Surrogate-model predictions

Compound, Method, Remark, W_sep [J m-2]
Fm-3m Co(110) on Fm-3m RbH(100), estimated r2SCAN+rVV10, this method failed a lab check: work of separation, 0.96
film of BN (110) (F-43m) on Sn2S3 (001) (Pnma), estimated r2SCAN+rVV10, -, 0.37
Pm-3m Cu3Au(100) on P4/nmm ZrSiS(001), estimated r2SCAN+rVV10, -, 1.54
TiN (001)/Mo2C (101) (ζ-Fe2N structure) interface, estimated r2SCAN+rVV10, "this method has passed no lab check, and failed one on pairs that react", 3.18